Surrogate-model predictions

When the Ga-N pair (Ga_Si–N_i) in elemental silicon-I is calculated with ML-predicted DFT-HSE06, the binding energy (positive if they attract) (Fermi level at mid-gap) is 0.86 eV.
When the Te-F pair (Te_O–F_i) in sinoite (disilicon dinitride oxide) is calculated with ML-estimated DFT-HSE06 (remark: shallow levels aren't counted), the transition level above valence band (+3/+2) is 0.08 eV.
We ran estimated DFT-HSE06 on B on Mo's site next to C on S's site in 2H-MoS2 (space group P63/mmc) and found that its binding energy (positive if they attract) (between neutral defects) is 1.04 eV.
When the N-Na pair (N_O–Na_i) in fluorite ceric oxide is calculated with ML-estimated DFT-HSE06, the binding energy (positive if they attract) (N_O(-1) + Na_i(+1) → N_O–Na_i(0)) is 0.39 eV.
We ran ML-DFT-HSE06 on the Ti-Cu pair (Ti_Hf–Cu_i) in ordered Hf0.5Zr0.5O2 (space group Pc) (modeled as an ordered alloy) (remark: shallow levels aren't counted) and found that its transition level above valence band (+1/0) is 3.41 eV.
We ran ML-predicted DFT-r2SCAN on migration of the Te_Ge–V_Ge pair in germanium (space group Fd-3m) (diamond-cubic, q=0) and found that its migration barrier is 1.25 eV.
We ran ML-estimated DFT-HSE06 on the C-Cu pair (CO–CuAl) in α-aluminum(III) oxide (space group R-3c) and found that its binding energy (positive if they attract) (C_O(+4) + Cu_Al(0) → C_O–Cu_Al(+4)) is 4.18 eV.
We ran ML-predicted DFT-HSE06 on the Al-P pair (AlGa–PGa) in wurtzite gallium mononitride (space group P63mc) and found that its binding energy (positive if they attract) (Fermi level at the valence band's top) is -0.03 eV.
When S on O's site next to interstitial C in Cu2O (space group Pn-3m) is calculated with estimated DFT-HSE06, the binding energy (positive if they attract) (S_O(0) + C_i(0) → S_O–C_i(0)) is 0.3 eV.
When the Te-Co pair (Te_N–Co_i) in wurtzite aluminium nitride (space group P63mc) is calculated with ML-estimated DFT-HSE06, the binding energy (positive if they attract) (Fermi level at the valence band's top) is -1.63 eV.
We ran ML-predicted DFT-HSE06 on the C-Na pair (CO–NaSi) in alpha-quartz silicon(IV) oxide (space group P3221) and found that its binding energy (positive if they attract) (C_O(0) + Na_Si(-2) → C_O–Na_Si(-2)) is 2.44 eV.
We ran surrogate DFT-HSE06 on Co migration by the interstitial mechanism in Ga2O3 (space group C2/m) (β-phase, charge 0) and found that its migration barrier is 0.14 eV.
When migration of the K_Si–V_Si pair in carborundum (space group P63mc) (4H, q=+1) is calculated with ML-estimated DFT-r2SCAN, the migration barrier is 4.79 eV.
We ran ML-predicted DFT-r2SCAN on interstitial Fe diffusion in hafnium(IV) oxide (space group P21/c) (monoclinic, q=+2) and found that its migration barrier is 3.45 eV.
When the Co-Cr pair (Co_i–Cr_i) in c-diindium trioxide is calculated with ML-DFT-HSE06, the binding energy (positive if they attract) (between neutral defects) is 0.43 eV.
We ran estimated DFT-HSE06 on the S-Fe pair (S_O–Fe_i) in hafnon (hafnium(IV) silicate) (remark: shallow levels aren't counted) and found that its transition level above valence band (0/-2) is 6.44 eV.